1L-BiOCl/Mo(100)
functional: ML-r2SCAN+rVV10
work per unit area to rigidly separate the interface: 1.05 J m-2

monolayer PdS2 on CoSi2(110)
functional: ML-r2SCAN+rVV10
work per unit area to rigidly separate the interface: 1.70 J m-2

1L-BiOCl/Cu(110)
functional: ML-r2SCAN+rVV10
work per unit area to rigidly separate the interface: 0.53 J m-2

1L-SnS/Re(0001)
functional: ML-r2SCAN+rVV10
work per unit area to rigidly separate the interface: 2.66 J m-2

1L-PtTe2/Ti2CCl2
functional: ML-r2SCAN+rVV10
work per unit area to rigidly separate the interface: 0.22 J m-2

monolayer BiOBr on IrTe2
functional: ML-r2SCAN+rVV10
work per unit area to rigidly separate the interface: 0.23 J m-2

1L-GaS/Mg(10-10)
functional: ML-r2SCAN+rVV10
work per unit area to rigidly separate the interface: 0.28 J m-2

1L-BiOBr/Au(110)
functional: ML-r2SCAN+rVV10
work per unit area to rigidly separate the interface: 0.45 J m-2

1L-PdSe2/Rh(110)
functional: ML-r2SCAN+rVV10
work per unit area to rigidly separate the interface: 3.03 J m-2

1L-WSSe (S side down)/Al(110)
functional: ML-r2SCAN+rVV10
work per unit area to rigidly separate the interface: 0.59 J m-2

1L-GaSe/CoSi2(110)
functional: ML-r2SCAN+rVV10
work per unit area to rigidly separate the interface: 0.42 J m-2

1L-PbI2/Ta(111)
functional: ML-r2SCAN+rVV10
work per unit area to rigidly separate the interface: 1.05 J m-2

1L-α-In2Se3 (octahedral In down)/HfTe2
functional: ML-r2SCAN+rVV10
work per unit area to rigidly separate the interface: 0.29 J m-2

1L-antimonene/Ga(010)
functional: ML-r2SCAN+rVV10
work per unit area to rigidly separate the interface: 0.97 J m-2

1L-MoSe2/Ag(100)
functional: ML-r2SCAN+rVV10
work per unit area to rigidly separate the interface: 0.75 J m-2

1L-GaS/AuIn2(111)
functional: ML-r2SCAN+rVV10
work per unit area to rigidly separate the interface: 0.28 J m-2